Estimates for ideal, clean interfaces

According to estimated r2SCAN+rVV10, Cmcm BaPd(010) on Pnma Ni2Si(100) has a W_sep of 1.9 J/m2.
At the estimated r2SCAN+rVV10 level, P63/mmc WS2(0001) on Pa-3 RuTe2(111) shows a W_sep of 0.3 J/m2.